Surrogate-model predictions

orthorhombic Zr2Se (100) covered by trigonal Sb2Te (0001)
functional: ML-predicted r²SCAN+rVV10
ideal work of separation: 1.41 J/m2

orthorhombic LaRh (111) covered by tetragonal In (101)
functional: ML-predicted r²SCAN+rVV10
ideal work of separation: 1.91 J/m2